Estimated by a model fitted to DFT

Q: What does ML-predicted r2SCAN+rVV10 give for Fm$\bar{3}$m Pd (111) on a Pbam Y$_{4}$C$_{5}$ (110) substrate?
A: The separation work is 3.32 J m-2.

Task: estimate the ML-predicted r2SCAN+rVV10 result for Fm$\bar{3}$m VH$_{2}$ (110) on a P$\bar{3}$m1 AgScSe$_{2}$ (10$\bar{1}$0) substrate (remark: this method failed a lab check: work of separation).
Answer: separation work 1.23 J m-2